Crystal	Space group	System	Theory	Remark	Result
amorphous Co66Y31Si3	-	-	ML-r2SCAN	a learned potential made the glass; the modulus is about 15% above a fully relaxed glass's	Young modulus 78 GPa
amorphous Zr0.79Ga0.14Y0.07O1.895	-	-	ML-r2SCAN+rVV10	a learned potential made the glass	gravimetric density 5.46 g/cm^3
AuSn(0001) on a HfSiO4(100) substrate	-	-	ML-r2SCAN+rVV10 with HSE06 band edges	this method failed a lab check	electron Schottky barrier 2.60 eV
amorphous Ti0.89Hf0.11O2	-	-	ML-r2SCAN	a learned potential made the glass	static relative permittivity εr 30.4
CoB(110) grown on PrOBr(001)	-	-	ML-r2SCAN+rVV10	this method failed a lab check	work of separation (WoS) 0.44 J/m2
Zr	P63/mmc	dilute Mn solute	ML-r2SCAN	-	heat of solution with respect to the pure elemental solute 0.36 eV
monolayer MoSi2N4 on Ta(110)	-	-	ML-r2SCAN+rVV10 with HSE06 band edges	this method failed a lab check	electron Schottky barrier 0.61 eV
ZrMo2/Si(100), with Au segregated at the interface	-	-	ML-r2SCAN with HSE06 band edges	this method failed a lab check	electron Schottky barrier 0.37 eV
S2 W1	P63/mmc, no. 194	tungsten antisite on the sulfur site (W_S)	ML-r2SCAN+rVV10 with HSE06 band edges	further charges may be stable	trap level Et − Ev (0/1−) 1.14 eV
As3 Au1 Ce4	I4/mmm, no. 139	-	ML-r2SCAN+rVV10	-	B0 70 GPa
calcium ferrite-type SrIn2O4	-	native oxygen interstitial (O_i)	ML-r2SCAN with HSE06 band edges	further charges may be stable	trap level Et − Ev (0/1−) 2.79 eV
amorphous Te0.59Zr0.3Ge0.09Al0.02O1.99	-	-	ML-r2SCAN+rVV10	a learned potential made the glass	gravimetric density 5.19 g/cm^3
PdSb/3C-SiC(110)	-	-	ML-r2SCAN with HSE06 band edges	this method failed a lab check	electron Schottky barrier 0.62 eV
Y2Mg5NiSn8	I4/mcm	(112) surface	ML-r2SCAN	-	workfunction 3.90 eV
Al6 Li1 N12 Ta3	P63/mcm, no. 193	-	ML-r2SCAN	-	estimated band gap 0.00 eV
β-Al0.25In0.25Ga1.5O3/β-Al0.5Ga1.5O3 on β-Al1.25In0.25Ga0.5O3(001)	-	-	an ML model of a dielectric-dependent hybrid + SOC	this method failed a lab check	conduction band lineup (β-Al0.5Ga1.5O3 measured from β-Al0.25In0.25Ga1.5O3) 0.42 eV